Crystal	Symmetry	System	Theory	Remark	Result
Cs2Rb2CePu3S8	No. 166	-	ML-r2SCAN+rVV10	-	compression modulus 41.0 GPa
Ba3B2S6	No. 15	substitutional Be on the B site (Be_B)	ML-hybrid DFT (HSE06)	further charges may be stable	(0/-1) thermodynamic transition level above the valence band edge 0.69 eV
Ra4MgZnAs4	P-1	-	ML-r2SCAN+rVV10	without LO-TO splitting	ω_max(Γ) 265 cm⁻¹
tetragonal double perovskite Sr2GaSbO6	-	substitutional Si on the Ga site (Si_Ga)	ML-hybrid DFT (HSE06)	further charges may be stable	(+1/0) thermodynamic transition level above the valence band edge 3.29 eV